A fitted model's guesses for possibly hypothetical materials

crystal  symmetry  theory  average surface stress (fxx + fyy)/2 (positive in tension) [N/m]
GaInNiF6(11-22) slab  P312  ML-r2SCAN+U  0.17